Properties predicted by machine learning for possibly hypothetical materials (not first-principles results):

CsTa3O8 (space group P21/m, no. 11)
functional: ML-r2SCAN meta-GGA
ion-clamped dielectric constant (r²SCAN): 3.8

InGaP2(110)–Zr3Ir interface
functional: ML-r2SCAN with HSE06 band edges
remark: this method failed a lab check
Ec − EF at the interface: 0.8 eV

InMoO4F (space group C2/m)
functional: ML-HSE06 hybrid DFT
predicted band gap Eg: 5.5 eV

Pnma NdScO3(101) on R-3c Al2O3(0001)
functional: ML-r2SCAN+rVV10 with HSE06 band edges
remark: 4f levels left out
valence-band offset (NdScO3 minus Al2O3): 0.7 eV

Y3BO3N2 (space group Pnma, no. 62), absolute temperature 300 K
functional: ML-r2SCAN meta-GGA
lattice thermal conductivity κ_pure of isotopically pure material: 6 W/(m K)

ordered Hg0.5Cd0.5S (space group P3m1, no. 156), antisite sulfur on the cadmium sublattice (S_Cd)
functional: ML-HSE06 hybrid DFT
remark: further charges may be stable
charge-state transition level (+/0) referenced to the VBM: 0.7 eV

diphosphorus trisulfide (space group C2/m, no. 12), antisite sulfur on the phosphorus sublattice (S_P)
functional: ML-DD-RSH-CAM
remark: further charges may be stable
charge-state transition level (+/0) referenced to the VBM: 0.6 eV

Ca3Ga2N4 (110) (space group I41/acd, no. 142)
functional: ML-r2SCAN meta-GGA
valence band maximum below the vacuum level: 3.3 eV

ordered Mg0.4Hg0.2Zn0.4Se (space group I-4m2, no. 119)
functional: ML-HSE06 hybrid DFT
ε∞: 5.7

silver bismuth disulfide (space group R-3m, no. 166), antisite silver on the bismuth sublattice (Ag_Bi)
functional: ML-r2SCAN with HSE06 band edges
remark: further charges may be stable
charge-state transition level (0/-) referenced to the VBM: 0.0 eV

R-3m Sb2Te3(0001) on Pm-3m Na3OCl(100)
functional: ML-r2SCAN+rVV10 with HSE06 band edges
valence-band offset (Sb2Te3 minus Na3OCl): 1.4 eV

NaZnP (space group P4/nmm, no. 129), substitutional aluminum impurity at the zinc site (Al_Zn)
functional: ML-r2SCAN with HSE06 band edges
remark: further charges may be stable
charge-state transition level (+/0) referenced to the VBM: 1.8 eV